Properties predicted by machine learning for known or invented materials (not simulated directly).

## Al<sub>2</sub>Se<sub>3</sub> (P6<sub>1</sub>), (10-10) face
ML-r2SCAN meta-GGA results
ionisation energy: 6.1 eV

## MnFeIn<sub>2</sub>O<sub>6</sub> (R3m)
ML-r2SCAN+U results
estimated band gap: 1.1 eV